Machine-learning estimates for known or invented materials (not first-principles results).

Calculations on Tl4Ru(NO2)6 (10-11) (space group R-3, #148) (from the bulk band edges) with ML-DFT-r2SCAN yield an ionization energy of 5.64 eV.
With ML-r2SCAN+rVV10 with HSE06 band edges, we obtain for Pm-3m ScAl3(110) on Imma MgB7(010) (remark: this method failed a lab check) an electron barrier of 0.88 eV.
With ML-r2SCAN with HSE06 band edges, we obtain for F on O's site in Ba2BiSbO6 (space group C2/m) (in the growth that favours it most) (remark: further charges may be stable) a formation energy with Fermi level in mid gap of 0.73 eV.
With ML-r2SCAN+rVV10 with HSE06 band edges, we obtain for monolayer PbI2/Sn(101) (remark: this method failed a lab check) an electron barrier of -0.08 eV.
Calculations on amorphous S55Ta45 oxynitride with 21% N with ML-DFT-r2SCAN (remark: a learned potential made the glass) yield a formation energy of -2.14 eV/atom.
With ML-DFT-r2SCAN, we obtain for AlN(0001) contacted by FeB4 an interface energy of 2.30 J/m².
Calculations on the In0.25Al0.75As0.6875P0.3125/Ga0.375Al0.625As heterojunction on In0.275Al0.725As(110) with ML-HSE06 + SOC (remark: this method failed a lab check) yield an electron barrier from the first layer into the second of 0.05 eV.
With ML-r2SCAN+rVV10 with HSE06 band edges, we obtain for P2/c InTaO4(010) on I4/m Ga2Te5(100) a valence offset (film less substrate) of -1.77 eV.
With ML-DFT-r2SCAN, we obtain for Fe3Zr on amorphous HfO2 (remark: a learned potential made the glass; this method failed a lab check) an effective work function of 3.72 eV.
With an ML model of the study of a defect (r2SCAN, against HSE06's band edges), we obtain for interstitial H in HgTe (space group P3221) (remark: further charges may be stable) a defect's formation energy in mid-gap, under the growth that favours it of 1.44 eV.
Calculations on MnHg8P14S (space group Cm, #8) with ML-DFT-HSE06 yield an estimated band gap of 0.13 eV.
Calculations on Hf2Mn3Al (space group P6_3/mmc, #194) with ML-DFT-r2SCAN yield a plasma frequency of 1.76 eV.
Calculations on GaAs0.625Sb0.375/Al0.125Ga0.875As0.75Sb0.25 on AlAs(001) with ML-HSE06 + SOC (remark: this method failed a lab check) yield an electron barrier from the first layer into the second of 0.02 eV.
With ML-r2SCAN+D3, we obtain for Ge15Si6Se47S32 glass (remark: a learned potential made the glass) a formation energy of -0.16 eV/atom.
Calculations on Sm2Hf3Hg3Te6Au6S9 (space group P1, #1) with ML-DFT-r2SCAN yield an electronic permittivity by r2SCAN of 9.3.
With ML-HSE06 + SOC, we obtain for the CdSe/Ga0.9375In0.0625Sb heterojunction on GaSb(001) (remark: this method failed a lab check) an electron barrier from the first layer into the second of 0.57 eV.
Calculations on As14Ge13S73 glass with ML-r2SCAN+D3 (remark: a learned potential made the glass) yield a formation energy of -0.11 eV/atom.
Calculations on CaAgYCl6 (space group P-31c, #163) with ML-r2SCAN+rVV10 yield an estimated band gap of 4.04 eV.
With ML-DFT-r2SCAN, we obtain for Ti3Si2B2 (01-11) (space group P-3m1, #164) a work function of 4.23 eV.
With ML-DFT-r2SCAN, we obtain for crystalline HfAlN2 on amorphous ZrO2, with 4.5 O/nm² at the interface (remark: a learned potential made the glass) a unrelaxed work of separation of 5.40 J/m².
Calculations on v(Zn)^0 in ZnAl2O4 (zinc aluminate) (space group Imma, #74) (Zn-rich) with ML-DFT-r2SCAN yield a formation energy of 5.75 eV.
With ML-r2SCAN+rVV10, we obtain for Cs5P5Cl3 (space group C2/m, #12) an estimated band gap of 0.98 eV.
With ML-DFT-HSE06, we obtain for Cu3In2CrO6 (space group P63/mcm) an estimated band gap of 2.42 eV.
With ML-DFT-r2SCAN, we obtain for Co5Zn3 (space group I41/amd) a shear modulus of 65 GPa.